Ba5 Cu4 Mg1 (P4/mmm, #123) by ML-DFT (r2SCAN) → reflectance (dip in reflectance) 33 %
In4 Mo3 O8 (P42/mnm, #136) by ML-r2SCAN+U → reflectance (dip in reflectance) 22 %
Al8 Hf2 Ni1 (P4/mmm, #123) by ML-DFT (r2SCAN) → reflectance (dip in reflectance) 49 %
Ir2 Ni2 Pd1 Pt1 Zn2 (R-3m, #166) by ML-DFT (r2SCAN) → reflectance (dip in reflectance) 58 %
In1 N1 Tb2 Y1 (P4/mmm, #123) by ML-DFT (r2SCAN) → reflectance (dip in reflectance) 47 %
Cu4 Hf1 Mn1 Si2 (R-3m, #166) by ML-DFT (r2SCAN) → reflectance (dip in reflectance) 46 %
Ag1 Ba5 Pt2 (I4/mcm, #140) by ML-DFT (r2SCAN) → reflectance (dip in reflectance) 28 %
Ba2SrIn2 (C2/m) by ML-DFT (r2SCAN) → reflectance (dip in reflectance) 42 %
Au1 Ni2 Zn1 (P4/mmm, #123) by ML-DFT (r2SCAN) → reflectance (dip in reflectance) 50 %
Ge3 Mo4 Si1 (R3, #146) by ML-DFT (r2SCAN) → reflectance (dip in reflectance) 44 %
Ca1 Cu6 In6 (Immm, #71) by ML-DFT (r2SCAN) → reflectance (dip in reflectance) 64 %
Ac1 O1 (Fm-3m, #225) by ML-DFT (r2SCAN) → reflectance (dip in reflectance) 18 %
Au1 Ga2 Mg1 Sr1 (I-4m2, #119) by ML-DFT (r2SCAN) → reflectance (dip in reflectance) 45 %
Mg4Ni2AlGe (P-6m2) by ML-DFT (r2SCAN) → reflectance (dip in reflectance) 50 %
Sm2Gd2MgSe5 (I4/m) by ML-DFT (r2SCAN) → reflectance (dip in reflectance) 11 %
Lu4NSe5 (C2/m) by ML-DFT (r2SCAN) → reflectance (dip in reflectance) 21 %
Ca1 Si2 Sr1 Zn2 (Pmma, #51) by ML-DFT (r2SCAN) → reflectance (dip in reflectance) 40 %
Al1 Ca1 Fe1 Pt6 Si2 (P63/mmc, #194) by ML-DFT (r2SCAN) → reflectance (dip in reflectance) 50 %
Ge2 Hf2 Nb1 (P4/mbm, #127) by ML-DFT (r2SCAN) → reflectance (dip in reflectance) 43 %
Cr6Zn2B (Fm-3m) by ML-DFT (r2SCAN) → reflectance (dip in reflectance) 47 %
Co8 Ga4 In3 Ti9 (P-31c, #163) by ML-DFT (r2SCAN) → reflectance (dip in reflectance) 51 %
Al9 Mg2 Pd3 (C2/c, #15) by ML-DFT (r2SCAN) → reflectance (dip in reflectance) 62 %
TiNiAuIn (F-43m) by ML-DFT (r2SCAN) → reflectance (dip in reflectance) 42 %
Ag1 Au4 S8 (F-43m, #216) by ML-DFT (r2SCAN) → reflectance (dip in reflectance) 30 %
Ag1 Hf3 Mg5 (P-62m, #189) by ML-DFT (r2SCAN) → reflectance (dip in reflectance) 56 %
Al2 Co1 Ga1 (Cmcm, #63) by ML-DFT (r2SCAN) → reflectance (dip in reflectance) 52 %
In4 Sc1 Te5 (I4/m, #87) by ML-r2SCAN+rVV10 → reflectance (dip in reflectance) 36 %
HfCrFeTe9 (Cmcm) by ML-DFT (r2SCAN) → reflectance (dip in reflectance) 42 %
Ga2 Ir3 Nd1 (P6/mmm, #191) by ML-DFT (r2SCAN) → reflectance (dip in reflectance) 50 %
La2NiGa8 (P4/mmm) by ML-DFT (r2SCAN) → reflectance (dip in reflectance) 65 %
Al1 Sn1 Zn1 (F-43m, #216) by ML-r2SCAN+rVV10 → reflectance (dip in reflectance) 68 %
Fe2 Mo1 Pt2 Rh1 Sc1 (Pm, #6) by ML-DFT (r2SCAN) → reflectance (dip in reflectance) 56 %